{"compound": "K56.9Ba3.2Al1.9B2.6O29N6.4 glass", "method": "ML-r2SCAN+rVV10", "remark": "a learned potential made the glass", "mean bond length ⟨d⟩ [Å]": 2.948}
{"compound": "amorphous B71La29 oxide", "method": "ML-r2SCAN+rVV10", "remark": "a learned potential made the glass", "mean bond length ⟨d⟩ [Å]": 1.971}
{"compound": "amorphous Si0.53Ge0.36Ca0.11Ox", "method": "ML-r2SCAN+rVV10", "remark": "a learned potential made the glass", "mean bond length ⟨d⟩ [Å]": 1.789}
{"compound": "amorphous Se0.5B0.43Ga0.07", "method": "ML-r2SCAN meta-GGA", "remark": "a learned potential made the glass", "mean bond length ⟨d⟩ [Å]": 2.198}
{"compound": "amorphous Fe41B37Y18Al4 oxide", "method": "ML-r2SCAN+rVV10", "remark": "a learned potential made the glass", "mean bond length ⟨d⟩ [Å]": 1.927}
{"compound": "amorphous S0.29Se0.27Ge0.25Sb0.19", "method": "ML-r2SCAN+rVV10", "remark": "a learned potential made the glass", "mean bond length ⟨d⟩ [Å]": 2.454}
{"compound": "amorphous Sn0.78B0.22Ox", "method": "ML-r2SCAN+rVV10", "remark": "a learned potential made the glass", "mean bond length ⟨d⟩ [Å]": 1.987}
{"compound": "amorphous Se0.86Ga0.1Ge0.04", "method": "ML-r2SCAN+rVV10", "remark": "a learned potential made the glass", "mean bond length ⟨d⟩ [Å]": 2.384}
{"compound": "amorphous Zn0.73Te0.22Sn0.05Ox", "method": "ML-r2SCAN+rVV10", "remark": "a learned potential made the glass", "mean bond length ⟨d⟩ [Å]": 1.985}
{"compound": "amorphous Zn0.52Ti0.48Ox", "method": "ML-r2SCAN+rVV10", "remark": "a learned potential made the glass", "mean bond length ⟨d⟩ [Å]": 1.967}
{"compound": "amorphous Co0.78Si0.22", "method": "ML-r2SCAN meta-GGA", "remark": "a learned potential made the glass", "mean bond length ⟨d⟩ [Å]": 2.496}
{"compound": "amorphous Te0.44S0.34Si0.13W0.09", "method": "ML-r2SCAN+rVV10", "remark": "a learned potential made the glass", "mean bond length ⟨d⟩ [Å]": 2.455}
{"compound": "amorphous Se0.66Ti0.2Sb0.09Ge0.05", "method": "ML-r2SCAN+rVV10", "remark": "a learned potential made the glass", "mean bond length ⟨d⟩ [Å]": 2.468}
{"compound": "amorphous indium zinc gallium oxide (In0.86Zn0.09Ga0.05O1.455)", "method": "ML-r2SCAN+rVV10", "remark": "a learned potential made the glass", "mean bond length ⟨d⟩ [Å]": 2.136}
{"compound": "amorphous Fe0.68P0.23W0.09", "method": "ML-r2SCAN meta-GGA", "remark": "a learned potential made the glass", "mean bond length ⟨d⟩ [Å]": 2.579}
{"compound": "amorphous Sn0.46Zn0.35Al0.19Ox", "method": "ML-r2SCAN+rVV10", "remark": "a learned potential made the glass", "mean bond length ⟨d⟩ [Å]": 2.002}
{"compound": "amorphous Zn0.69Al0.31Ox", "method": "ML-r2SCAN+rVV10", "remark": "a learned potential made the glass", "mean bond length ⟨d⟩ [Å]": 1.918}
{"compound": "amorphous SiBCH (atomic ratio Si:B:C:H = 22:33:27:18, 2.335 g/cc)", "method": "ML-r2SCAN+rVV10", "remark": "a learned potential made the glass", "mean bond length ⟨d⟩ [Å]": 1.826}
{"compound": "amorphous Sn37Ge29Te26Zn8 oxide", "method": "ML-r2SCAN+rVV10", "remark": "a learned potential made the glass", "mean bond length ⟨d⟩ [Å]": 1.956}
{"compound": "amorphous S0.5Si0.34Ge0.16", "method": "ML-r2SCAN+rVV10", "remark": "a learned potential made the glass", "mean bond length ⟨d⟩ [Å]": 2.242}
{"compound": "amorphous B38Hf36Si26 oxynitride with 10% N", "method": "ML-r2SCAN+rVV10", "remark": "a learned potential made the glass", "mean bond length ⟨d⟩ [Å]": 1.806}
{"compound": "amorphous Co75B17Ta8", "method": "ML-r2SCAN meta-GGA", "remark": "a learned potential made the glass", "mean bond length ⟨d⟩ [Å]": 2.458}
{"compound": "amorphous Al0.41Cu0.26Hf0.22Ti0.11", "method": "ML-r2SCAN meta-GGA", "remark": "a learned potential made the glass", "mean bond length ⟨d⟩ [Å]": 2.817}
{"compound": "amorphous Fe0.5Co0.36Zr0.14", "method": "ML-r2SCAN meta-GGA", "remark": "a learned potential made the glass", "mean bond length ⟨d⟩ [Å]": 2.654}